Estimated by a model fitted to DFT

Within estimated HSE06, the nearest-neighbour pair of the Cu_i defect and one Si atom in place of a host O atom in monoclinic HfO2 is found to have a binding energy (positive if they attract) (Si_O(-2) + Cu_i(+1) → Si_O–Cu_i(-1)) of 1.77 eV. Within surrogate HSE06, a nearest-neighbor pair of a Li_i interstitial and Sc at a Si site in 4H-SiC (remark: shallow levels aren't counted) is found to have a transition level above valence band (+1/0) of 0.12 eV.